crystal & symmetry & system & method & remark & result \\
\hline
amorphous Si43Al31Zr14B12 oxide & - & - & ML-r2SCAN with HSE06's shift & a learned potential made the glass; this method failed a lab check & predicted Tauc band gap 5.80 eV \\
ZrSiO4(101) with a Sn(100) overlayer & - & - & ML-r2SCAN+rVV10 with HSE06 band edges & - & n-type SBH 2.75 eV \\
Na4KTe5 & No. 8 & - & ML-HSE06 & - & predicted band gap 0.69 eV \\
CaMgGeO4 & Pnma & (201) surface & ML-r2SCAN & - & ionization potential 5.83 eV \\
Ca2NiBr6 & No. 162 & - & ML-r2SCAN+U+rVV10 & - & formation energy per atom -1.71 eV per atom \\
glassy 69.8ZrO2-9.9Y2O3-14BaO-6.4Al2O3 (mol%) & - & - & ML-r2SCAN & a learned potential made the glass & ε(0) 19.4 \\
LaCl3 (lanthanum trichloride) & No. 176 & (11-20) face, from the bulk band edges & ML-HSE06 & - & ionization potential 8.88 eV \\
FeTiN2 & R3m & - & ML-r2SCAN & - & formation energy per atom -0.96 eV per atom \\
Zn2AuGaTe4(102) surface & No. 121 & - & ML-r2SCAN & - & γ_surf 0.27 J m⁻² \\
Sr2InPaO6 & P21/c & (120) surface & ML-r2SCAN & - & γ_surf 1.19 J m⁻² \\
Zr3Sn3RuSeS12 & No. 11 & - & ML-r2SCAN+rVV10 & without LO-TO splitting & maximum zone-center phonon frequency (no LO-TO splitting) 378 cm⁻¹ \\
glassy 35.1Al2O3-56.8SiO2-8.1TiO2 (mol%) & - & - & ML-r2SCAN & a learned potential made the glass & predicted band gap including tail states 3.26 eV \\
Ca2CoGa3B4(001) surface & No. 70 & - & an ML model of the study of adsorption in HSE06+D4 (starting from r2SCAN's structures) & - & ΔE_ads(NH3) at the HSE06-D4 level -1.11 eV \\
K2Tl2CdF6 & C2/m & Tl vacancy & ML-r2SCAN with HSE06 band edges & further charges may be stable & trap level Et − Ev (0/1-) 1.36 eV \\
glassy As23S77 & - & - & ML-r2SCAN with HSE06's shift & a learned potential made the glass; this method failed a lab check & predicted Tauc band gap 2.24 eV \\
glassy 69ZrO2-31WO3 (mol%) & - & - & ML-r2SCAN with HSE06's shift & a learned potential made the glass; this method failed a lab check & predicted Tauc band gap 4.19 eV \\